Within ML-r2SCAN meta-GGA, Ir2AgNb4 [#65] is found to have a bulk modulus of 211 GPa.
Within ML-r2SCAN meta-GGA, Ir8Ag4GaIn8Zr3 [#4] is found to have a bulk modulus of 148 GPa.